At the ML-r2SCAN meta-GGA level, Sn3Co2Zr3 (space group No. 63) shows a predicted Eg^SOC of 0.00 eV.
According to ML-r2SCAN+rVV10, GaAg6Mg2 (space group No. 189) has a predicted Eg^SOC of 0.00 eV.
According to ML-HSE06 hybrid DFT, Bi7La2Li3S15 (space group No. 194) has a predicted Eg^SOC of 1.17 eV.
At the ML-HSE06 hybrid DFT level, C21H12OSe2 (space group P2/c) shows a predicted Eg^SOC of 1.84 eV.
At the ML-r2SCAN meta-GGA level, Na4Sb3S8 (space group No. 166) shows a predicted Eg^SOC of 0.01 eV.
According to ML-HSE06 hybrid DFT, C22H28MgTa2O10 (space group No. 2) has a predicted Eg^SOC of 3.96 eV.
According to ML-r2SCAN meta-GGA, Au3PdH (space group No. 166) has a predicted Eg^SOC of 0.00 eV.
At the ML-HSE06 hybrid DFT level, LaTlS2 (space group No. 187) shows a predicted Eg^SOC of 2.34 eV.